ML estimates (not simulated directly).

Formula, Space group, System, Method, Result
monoclinic UHfNb2C4, #10, -, ML-r²SCAN, shear modulus 166 GPa
monoclinic BP3S9(010) slab, #9, from the bulk band edges, ML-r2SCAN+U, ionization energy 6.4 eV